| formula | symmetry | case | theory | remark | result |
|---|---|---|---|---|---|
| interface of In₀.₂₅Al₀.₇₅As₀.₈₇₅Sb₀.₁₂₅ with InAlAs (In fraction 0.5) on InP(001) | - | - | ML-HSE06 + spin-orbit coupling | this method failed a lab check | ΔE_v (In₀.₂₅Al₀.₇₅As₀.₈₇₅Sb₀.₁₂₅ relative to In₀.₅Al₀.₅As) 0.09 eV |
| Mg4ScCo4 | Cm | - | ML-r²SCAN | - | bulk modulus 70 GPa |
| I4/mcm BaTe2(112) on Pnma Sb2Se3(100), fit 2 | - | - | ML-r²SCAN+rVV10 | this method failed a lab check | interface separation energy 0.40 J m-2 |
| ZnGa3Sn2NO6 | Pmn21 | - | ML-r²SCAN | without LO-TO splitting | top zone-centre optical mode 796 cm^-1 |
| ThMo6Se8 | R-3 | - | ML-r²SCAN+rVV10 | - | hole effective mass m_p* 1.32 m_0 |
| (101̄0)-oriented Ta₄InS₈ surface | P6₃/mmc | - | ML-PBEsol | - | γ_surf 0.88 J m-2 |
| LiHf2NS2 | P-3m1 | (0001) surface | ML-r²SCAN | - | work function 1.69 eV |
| (123̄2)-oriented ZnTa₁₃C₁₄ surface | R3̄ | - | ML-r²SCAN | - | work function 3.64 eV |
| glassy Y-Si-O-N (cation ratio Y:Si = 79:21, N/(N+O) = 0.29) | - | - | ML-r²SCAN | a learned potential made the glass | static dielectric constant 18.0 |
| (111)-oriented PdCuBa₅ surface | P4₂/m | - | ML-r²SCAN+rVV10 | - | γ_surf 0.42 J m-2 |
| interface of SiGe (Ge fraction 0.28125) with SiGe (Ge fraction 0.3125) on Ge(110) | - | - | ML-HSE06 + spin-orbit coupling | this method failed a lab check | ΔE_c (Si₀.₆₈₇₅Ge₀.₃₁₂₅ relative to Si₀.₇₁₈₇₅Ge₀.₂₈₁₂₅) 0.02 eV |
| (102)-oriented AlAgO₂ surface | I4̄2d | from the bulk band edges | ML-r²SCAN | - | valence band maximum below the vacuum level 6.20 eV |